S [No. 152], substitutional N dopant (N_S) by ML-r2SCAN+rVV10 with HSE06 band edges (remark: further charges may be stable) → (0/-1) thermodynamic transition level above the valence band edge 1.3 eV
ordered AlSb0.25As0.75 [No. 215], Se atom occupying a Sb lattice site (Se_Sb) by ML-HSE06 hybrid DFT (remark: further charges may be stable) → (0/-1) thermodynamic transition level above the valence band edge 1.7 eV